Estimated by a model fitted to DFT

SiC (F-43m), S_C-V_C pair in charge state -2, 3C | ML-estimated HSE06 | migration barrier: 4.39 eV